Learned estimates of DFT results for known or invented materials (not simulated directly)

[ML-r2SCAN] tetragonal Be2Si9O20 in I-42m, temperature: 300: κL (avg., isotopically pure, 300 K, r2SCAN-BTE) = 3.5 W/m·K
[ML-r2SCAN] tetragonal AlMnHgCuSe4 in I-4, temperature: 300: κL (avg., isotopically pure, 300 K, r2SCAN-BTE) = 1.24 W/m·K